ML-DFT-r2SCAN gives the (001) surface of zirconium gallium carbide (Zr2GaC) (Cmcm) a surface energy of 1.86 J/m2.